A fitted model's guesses for materials that may not exist

Q: What does ML-r²SCAN with HSE06 band edges give for a TiSi/ZnO(000-1) stack (remark: this method failed a lab check)?
A: The Φ_Bn is 0.12 eV.